compound	space group	case	functional	result
Cu5Au3	I-4m2	-	ML-DFT (r2SCAN)	interband part of Im ε(ω) at a photon energy of 3 eV 7.02
Ni (001) on rock salt-structured BaO (001)	-	-	ML-r²SCAN+rVV10	interfacial distance 2.28 Å
Ba2TeS	R-3m	-	ML-r²SCAN+rVV10 shifted to the HSE06 gap	n∞ 2.23
RaDy2MnO5	Cc	at 300 K	ML-r²SCAN+U	median heat-carrier lifetime 11.6 ps
TiInO4	Pmn21	-	ML-r²SCAN+U and HSE06	highest electromechanical coupling k² in the thickness-shear mode 12.0 %
Hf3C2	Fddd	-	ML-DFT (r2SCAN)	max. plasma freq. 3.19 eV
La3RuGe2	Pnma	-	ML-DFT (r2SCAN)	volume-normalized absorption cross section of a small nanosphere in water (400–700 nm) 14.0 μm²/μm³
Bi2TeSe2 (10-17)	R-3m	from the bulk band edges	ML-r²SCAN+rVV10	conduction band minimum below the vacuum level 4.38 eV
HfTeWO8	P1	-	ML-DFT (r2SCAN)	estimated minimum direct energy gap 2.92 eV
NiTi(AlO3)2	R-3	at 300 K	ML-r²SCAN+U	lattice thermal diffusivity (D_lat) 4.2 mm²/s
Sc3V3Zn6Te2Rh2S2	I-4	-	ML-DFT (r2SCAN)	SOC-corrected formation energy -0.76 eV atom⁻¹
Sr3P2	P43212	-	ML-DFT (r2SCAN)	SOC-corrected formation energy -1.22 eV atom⁻¹